Predictions of a model fitted to DFT for real and hypothetical materials.

ML-r2SCAN run on Ba13Pu3Th2NpN20 (P-1) finished: shear elastic modulus = 37 GPa
ML-r2SCAN run on Lu3IrS2 (P-3m1) finished: shear elastic modulus = 49 GPa
ML-r2SCAN run on LaPt2Ga (Fm-3m) finished: shear elastic modulus = 13 GPa
ML-r2SCAN run on Ba6ZrNb4O18 (R-3m) finished: shear elastic modulus = 62 GPa
ML-r2SCAN run on Ho2CuP3 (P3m1) finished: shear elastic modulus = 51 GPa
ML-r2SCAN run on Y3AlSi5 (I41/a) finished: shear elastic modulus = 43 GPa
ML-r2SCAN run on Eu3Y5C7 (P6_3/mcm) finished: shear elastic modulus = 41 GPa
ML-r2SCAN run on Hf4Mn2TcNi (P3m1) finished: shear elastic modulus = 67 GPa